Predictions of a model fitted to DFT for possibly hypothetical materials (not calculations)

According to ML-DFT (r2SCAN), Ni6W (space group R-3, #148) has a bulk modulus of 244 GPa.

At the ML-r²SCAN+rVV10 level, Ge0.23As0.08Se0.69 glass (remark: a learned potential made the glass) shows a density of 4.2 g/cm³.

At the ML-DFT (r2SCAN) level, CaSn(PO4)2 (space group C2/m, #12) shows a predicted band gap of 4.3 eV.

According to ML-DFT (r2SCAN), the (1 1 0) face of Li2BeGeS4 (space group C2221, #20) (from the bulk band edges) has an ionization potential of 6.3 eV.